1. B2CoRu [P-6, no. 174]: ML-r2SCAN estimated band gap 0.00 eV